Estimates, from a fitted model

"CaBaV2O7","ML-estimated bulk modulus","62 GPa"
"TaC0.882B0.098","ML-estimated bulk modulus","310 GPa"
"Fe0.95Mn0.045Sr0.0005Mg0.0045CO3","ML-estimated bulk modulus","143 GPa"
"CuNb3O9Rb","ML-estimated bulk modulus","95 GPa"